| Compound | Symmetry | Theory | Vibrational free energy at 600 K [meV/atom] |
|---|---|---|---|
| triclinic BMo2S4O | P1, No. 1 | ML-r2SCAN+rVV10 | -46 |
| trigonal Ba2MgSb2 | P-3m1, No. 164 | ML-r2SCAN+rVV10 | -233 |
| tetragonal CuBi3P2S2 | P-4m2, No. 115 | ML-r²SCAN | -192 |
| orthorhombic SeF4 | P212121, No. 19 | ML-r2SCAN+rVV10 | -98 |
| orthorhombic Tl2ZrO3 | Pnma, No. 62 | ML-r²SCAN | -146 |
| orthorhombic Ba4NdSb3O12 | Pmma, No. 51 | ML-r2SCAN+U | -96 |
| monoclinic SrAsSe3 | P21/c, No. 14 | ML-r2SCAN+rVV10 | -197 |
| tetragonal Ta3Au | P42/n, No. 86 | ML-r²SCAN | -199 |
| tetragonal Li2AgF6 | P42/mnm, No. 136 | ML-r2SCAN+U | -79 |
| monoclinic InGaS3 | Cc, No. 9 | ML-r²SCAN | -138 |
| cubic LaY6Se8 | Fm-3m, No. 225 | ML-r2SCAN+rVV10 | -183 |
| tetragonal SrLuO3 | I4/mcm, No. 140 | ML-r2SCAN+U | -107 |
| orthorhombic Sr2HgS3 | Pnma, No. 62 | ML-r2SCAN+rVV10 | -182 |
| monoclinic ZrTeS2 | P21/m, No. 11 | ML-r2SCAN+rVV10 | -140 |
| orthorhombic LaDyO3 | Pnma, No. 62 | ML-r²SCAN | -98 |
| Ge6H6Li2O6 | C2/m | ML-r2SCAN+rVV10 | 13 |
| monoclinic InCrCl6 | C2, No. 5 | ML-r2SCAN+U+rVV10 | -143 |
| rhombohedral MnZrF6 | R-3, No. 148 | ML-r2SCAN+U | -113 |
| Mg2Si3Ni6SnO16 | Pca21 | ML-r2SCAN+U | -12 |
| RbEuSbS3 | P21/c | ML-r2SCAN+rVV10 | -196 |
| BiAlS | P21/m | ML-r2SCAN+rVV10 | -162 |
| orthorhombic Sr5Sn2O9 | C2221, No. 20 | ML-r²SCAN | -91 |
| tetragonal WOF4 | I4, No. 79 | ML-r2SCAN+rVV10 | -74 |
| TlTi2(PO4)3 | R-3c | ML-r²SCAN | -17 |